At the ML-r2SCAN level, Ca7NbSn2N9 (space group P21/m) shows an ε_s of 22.5.

At the ML-r2SCAN+U and HSE06 level, LaMn3Ga4O12 (space group Im-3, No. 204) shows an ε_s of 18.8.

At the ML-r2SCAN and r2SCAN+rVV10 level, Zn2TeS (space group P212121) shows an ε_s of 9.9.

At the ML-r2SCAN level, Y3CuSnTe7 (space group P63) shows an ε_s of 18.4.

According to ML-r2SCAN+U and HSE06, Ga2CoIrO8 (space group Cc, No. 9) has an ε_s of 24.8.

According to ML-r2SCAN+U and PBEsol+U, Ti2MnV2O8 (space group P3m1, No. 156) has an ε_s of 30.3.

According to ML-r2SCAN and r2SCAN+rVV10, Rb9Y2Zn3I6Br15 (space group C2/m, No. 12) has an ε_s of 6.37.

At the ML-r2SCAN level, Ra5B4CrO14 (space group P4/mnc, No. 128) shows an ε_s of 13.5.

At the ML-r2SCAN+rVV10, with HSE06's ε∞ level, Zn4Sn3RuP16O48 (space group P1, No. 1) shows an ε_s of 8.5.

At the ML-r2SCAN and r2SCAN+rVV10 level, CsLi3LaSi3GeS10 (space group Cc, No. 9) shows an ε_s of 9.7.

At the ML-r2SCAN and HSE06 level, YCuO2 (space group P2/c, No. 13) shows an ε_s of 10.8.

At the ML-r2SCAN+U and HSE06 level, MnPdTaO6 (space group Pc, No. 7) shows an ε_s of 26.0.

At the ML-r2SCAN level, La2ZrO5 (space group P21/c) shows an ε_s of 28.5.

According to ML-r2SCAN, Sc3AuO6 (space group P2/m, No. 10) has an ε_s of 19.2.

According to ML-r2SCAN+U and HSE06, NbPbO4 (space group P2_1/c, No. 14) has an ε_s of 53.7.

At the ML-r2SCAN level, Ra2SrTi2O7 (space group I4/mmm, No. 139) shows an ε_s of 81.